Rough figures, taken from calculations and perturbed at random.

For a system consisting of a ScRh3(111) contact on SrMg2Bi2(0001) (remark: this method failed a lab check: a barrier's change between two metals on one substrate), the approximate r²SCAN+rVV10 with HSE06 band edges hole barrier is about 0.11 eV.
We report the approximate r²SCAN with HSE06 band edges hole barrier for Hf2Si on a Si(110) substrate, with segregated As (remark: this method failed its lab check) as 0.87 eV.
Our approximate r²SCAN with HSE06 band edges estimate of the hole barrier for RhPb on SiGe(110) (remark: this method failed its lab check) is 0.63 eV.
The short answer is that the approximate r²SCAN with HSE06 band edges hole barrier for OsB2 on a GaN(0001) substrate (remark: this method failed its lab check) is 2.7 eV.
Note on NbB2 on a β-Ga2O3(-201) substrate (remark: this method failed its lab check): hole barrier with approximate r²SCAN with HSE06 band edges is 4.0 eV.
We report the approximate r²SCAN+rVV10 with HSE06 band edges hole barrier for a Fe3Al2Si4(010) contact on Sb2Te3(0001) (remark: this method failed a lab check: a barrier's change between two metals on one substrate) as 0.48 eV.
We consider HfAl3 on a c-BN(001) substrate (remark: this method failed its lab check), for which the approximate r²SCAN with HSE06 band edges hole barrier is about 3.19 eV.
Density functional theory with approximate r²SCAN with hybrid band edges puts the hole barrier for Hf0.7Ta0.3O2.15 on top of Ge (remark: a learned potential made the glass; this method failed its lab check) at 3.08 eV.
Next is a Ni2Si(100) contact on Ta3I7(001) (remark: this method failed a lab check: a barrier's change between two metals on one substrate), where approximate r²SCAN+rVV10 with HSE06 band edges puts the hole barrier at about 1.3 eV.
[approximate r²SCAN with HSE06 band edges] The hole barrier for a crystalline MoNi/HfO2 gate stack, interfacial oxygen 7 nm⁻² (remark: a learned potential made the glass; doubtful) is 3.05 eV.
Question: For RhSb on an AlGaN2(0001) substrate (remark: this method failed its lab check), what is the hole barrier in approximate r²SCAN with HSE06 band edges? Answer: 3.18 eV.
Within the approximate r²SCAN+rVV10 with HSE06 band edges approximation, the hole barrier for a Ni3Sn4(20-1) contact on CaSO4(100) (remark: this method failed a lab check: a barrier's change between two metals on one substrate) takes the value about 4.80 eV.
